Values estimated by a neural network for known or invented materials.

Calculations on orthorhombic Sn5K3Cl3F10 (space group No. 63) with ML-r2SCAN + spin-orbit coupling yield a r2SCAN gap with the coupling of 3.42 eV.